Crystal  Method  Remark  Result
junction between β-Al₁.₂₅In₀.₂₅Ga₀.₅O₃ and β-(Al₀.₁₂₅Ga₀.₈₇₅)₂O₃, strained to β-Ga₂O₃ (001)  an ML model of a dielectric-dependent hybrid + SOC  this method failed a lab check  conduction band offset (β-Al₀.₂₅Ga₁.₇₅O₃ relative to β-Al₁.₂₅In₀.₂₅Ga₀.₅O₃) -0.46 eV
junction between β-Al₀.₇₅In₀.₅Ga₀.₇₅O₃ and β-(Al₀.₁₂₅Ga₀.₈₇₅)₂O₃, strained to β-Al₀.₂₅In₀.₅Ga₁.₂₅O₃ (−201)  an ML model of a dielectric-dependent hybrid + SOC  this method failed a lab check  conduction band offset (β-Al₀.₂₅Ga₁.₇₅O₃ relative to β-Al₀.₇₅In₀.₅Ga₀.₇₅O₃) -0.22 eV
junction between SrGeO₃ and BaHf₀.₅Sn₀.₅O₃, strained to SrZrO₃ (001)  an ML model of a dielectric-dependent hybrid + SOC  this method failed a lab check  conduction band offset (BaHf₀.₅Sn₀.₅O₃ relative to SrGeO₃) 3.95 eV
junction between β-Al₀.₅In₀.₅GaO₃ and β-Al₀.₂₅In₀.₂₅Ga₁.₅O₃, strained to β-In₀.₂₅Ga₁.₇₅O₃ (001)  an ML model of a dielectric-dependent hybrid + SOC  this method failed a lab check  conduction band offset (β-Al₀.₂₅In₀.₂₅Ga₁.₅O₃ relative to β-Al₀.₅In₀.₅GaO₃) -0.01 eV
junction between β-Al₁.₅In₀.₂₅Ga₀.₂₅O₃ and β-Al₁.₂₅In₀.₂₅Ga₀.₅O₃, strained to β-Al₀.₂₅Ga₁.₇₅O₃ (010)  an ML model of a dielectric-dependent hybrid + SOC  this method failed a lab check  conduction band offset (β-Al₁.₂₅In₀.₂₅Ga₀.₅O₃ relative to β-Al₁.₅In₀.₂₅Ga₀.₂₅O₃) -0.23 eV
junction between SrSnO₃ and LaScO₃, strained to KTaO₃ (001)  an ML model of a dielectric-dependent hybrid + SOC  this method failed a lab check  conduction band offset (LaScO₃ relative to SrSnO₃) 2.46 eV
junction between K₀.₅Ag₀.₅TaO₃ and AgTaO₃, strained to PbSn₀.₅Ti₀.₅O₃ (001)  an ML model of a dielectric-dependent hybrid + SOC  this method failed a lab check  conduction band offset (AgTaO₃ relative to K₀.₅Ag₀.₅TaO₃) 0.08 eV
PbSnO3/K0.5Na0.5NbO3 on BaSn0.5Ti0.5O3(001)  an ML model of a dielectric-dependent hybrid + SOC  this method failed a lab check  conduction band offset (K₀.₅Na₀.₅NbO₃ relative to PbSnO₃) -0.54 eV
junction between β-Al₀.₇₅In₀.₂₅GaO₃ and β-(Al₀.₇₅In₀.₂₅)₂O₃, strained to β-Al₁.₂₅In₀.₅Ga₀.₂₅O₃ (−201)  an ML model of a dielectric-dependent hybrid + SOC  this method failed a lab check  conduction band offset (β-Al₁.₅In₀.₅O₃ relative to β-Al₀.₇₅In₀.₂₅GaO₃) 0.51 eV
junction between La₀.₅Bi₀.₅InO₃ and Ba₀.₅Pb₀.₅HfO₃, strained to SrTiO₃ (001)  an ML model of a dielectric-dependent hybrid + SOC  this method failed a lab check  conduction band offset (Ba₀.₅Pb₀.₅HfO₃ relative to La₀.₅Bi₀.₅InO₃) -0.40 eV
YLuO3/LaScO3 on Ba0.5Pb0.5Sn0.5Ti0.5O3(001)  an ML model of a dielectric-dependent hybrid + SOC  this method failed a lab check  conduction band offset (LaScO₃ relative to YLuO₃) -0.57 eV
Ba0.5Pb0.5SnO3/AgNbO3 on NaNbO3(001)  an ML model of a dielectric-dependent hybrid + SOC  this method failed a lab check  conduction band offset (AgNbO₃ relative to Ba₀.₅Pb₀.₅SnO₃) -0.50 eV